Surrogate-model predictions

According to ML-r²SCAN+rVV10, a MoSi2(101) [I4/mmm]/La2O2Te(101) [I4/mmm] stack (remark: this method failed a lab check: work of separation) has a work per unit area to separate the interface into two free surfaces of 0.7 J m⁻².
At the ML-r²SCAN+rVV10 level, a RbLaO2(10-14) [R-3m]/La2Zr2O7(110) [Fd-3m] stack shows a work per unit area to separate the interface into two free surfaces of 1 J m⁻².
According to ML-r²SCAN+rVV10, a Cu(110) [Fm-3m]/Th2N2Te(101) [I4/mmm] stack (remark: this method failed a lab check: work of separation) has a work per unit area to separate the interface into two free surfaces of 1.5 J m⁻².
According to ML-r²SCAN+rVV10, an YSi(010) [Cmcm]/YSF(0001) [P63/mmc] stack (remark: this method failed a lab check: work of separation) has a work per unit area to separate the interface into two free surfaces of 1.1 J m⁻².